ML-r2SCAN+U gives In₂O₂F₃ [Cc, monoclinic] an electron band mass of 0.8 m₀. ML-r2SCAN meta-GGA gives Sc₂CrH₆ [Fm3̄m, cubic] an electron band mass of 0.9 m₀. ML-r2SCAN meta-GGA predicts that Cs₅MgPbI₇Br₂ [P31m, trigonal] has an electron band mass of 0.8 m₀. ML-r2SCAN meta-GGA gives Na2HgSiO4 [Pc] an electron band mass of 0.5 m₀. ML-r2SCAN meta-GGA gives YTi₂TaO₈ [P6̄c2, hexagonal] an electron band mass of 4 m₀. ML-r2SCAN meta-GGA gives Sr6La2Ga4O15 [Cc] an electron band mass of 0.5 m₀. ML-r2SCAN meta-GGA predicts that CuZr₇O₁₆ [P1, triclinic] has an electron band mass of 13 m₀. ML-r2SCAN+rVV10 predicts that C₁₂H₁₂O₂ [P3, trigonal] has an electron band mass of 4 m₀.